Estimated by a model fitted to DFT

* cuprite (red copper oxide), complex of N at an interstitial site and a Re substitutional on Cu (N_i–Re_Cu): estimated HSE06 hybrid DFT (remark: shallow levels aren't counted) (+/0) thermodynamic transition level above the valence band edge 1.37 eV
* wurtzite GaN in P63mc, C on Ga's site next to Se on N's site: ML-estimated HSE06 hybrid DFT association energy ((C_Ga-Se_N)[2+] formed from C_Ga[+] + Se_N[+], isolated defects minus complex) 0.55 eV
* germanium-I, complex of substitutional Cu and substitutional Al (CuGe–AlGe): estimated HSE06 hybrid DFT association energy ((Al_Ge-Cu_Ge)[-] formed from Al_Ge[-] + Cu_Ge[-] + h⁺, isolated defects minus complex) 0.33 eV
* rhombohedral LaAlO3 in R-3c, Be on Al's site next to Mg on Al's site: ML-estimated HSE06 hybrid DFT (remark: shallow levels aren't counted) (+/0) thermodynamic transition level above the valence band edge 0.43 eV
* indium gallium zinc oxide (InGaZnO4) in P2/m, complex of a W substitutional on In and a Mg substitutional on In (WIn–MgIn), ordered arrangement of the alloy atoms: surrogate HSE06 hybrid DFT (remark: shallow levels aren't counted) (2+/+) thermodynamic transition level above the valence band edge 2.4 eV
* alpha-quartz germanium(IV) oxide, complex of a Ta substitutional on Ge and an As substitutional on O (TaGe–AsO): ML-HSE06 hybrid DFT association energy ((As_O-Ta_Ge)[4+] formed from As_O[3+] + Ta_Ge[+], isolated defects minus complex) -0.85 eV
* 2H-moly disulfide, complex of Fe at an interstitial site and a Nb substitutional on Mo (Fe_i–Nb_Mo): surrogate HSE06 hybrid DFT association energy (neutral defects, isolated defects minus complex) 1.8 eV
* monoclinic hafnium(IV) oxide, complex of a Mg substitutional on Hf and a Lu substitutional on Hf (MgHf–LuHf): ML-predicted HSE06 hybrid DFT association energy ((Lu_Hf-Mg_Hf)[0] formed from Lu_Hf[-] + Mg_Hf[+], isolated defects minus complex) 0.74 eV